Surrogate-model predictions

ML-predicted r2SCAN+rVV10 gives Cmcm HfGe2(010) on Fd-3m LuRh2(111) a work of separation of 3.8 J/m².
ML-predicted r2SCAN+rVV10 predicts that a film of V₂C(010) on Ta₅N₆(0001) has a work of separation of 3.2 J/m².
ML-predicted r2SCAN+rVV10 predicts that a film of LaCu₂(0001) on Ga(111) has a work of separation of 2.5 J/m².
ML-predicted r2SCAN+rVV10 gives Pnnm CuSe2(010) on P63/mmc Zr(10-11) a work of separation of 4.2 J/m².
ML-predicted r2SCAN+rVV10 predicts that a film of YbIn(111) on LiBr(100) (remark: this method failed a lab check: work of separation) has a work of separation of 0.4 J/m².
ML-predicted r2SCAN+rVV10 predicts that a film of ScTe(101̄1) on MoP(0001) has a work of separation of 3.2 J/m².
ML-predicted r2SCAN+rVV10 gives a film of ThRh₃(111) on RuP₂(001) (remark: this method failed a lab check: work of separation) a work of separation of 3.9 J/m².
ML-predicted r2SCAN+rVV10 gives the Ir(111)/SiO₂(111) (α-cristobalite structure) interface (remark: this method failed a lab check: a work of adhesion's change between two substrates) a work of separation of 0.8 J/m².
ML-predicted r2SCAN+rVV10 gives a film of ZrB₁₂(100) on Ba₃GeO(010) (remark: this method failed a lab check: work of separation) a work of separation of 1.8 J/m².
ML-predicted r2SCAN+rVV10 gives Pm-3m TlBr(110) on Fm-3m GeTe(100) a work of separation of 0.3 J/m².
ML-predicted r2SCAN+rVV10 gives a film of HgCdTe₂(001) [zincblende (100)] on MgTa₂O₆(100) a work of separation of 0.4 J/m².
ML-predicted r2SCAN+rVV10 predicts that a film of Ag(111) on YB₁₂(100) has a work of separation of 1.9 J/m².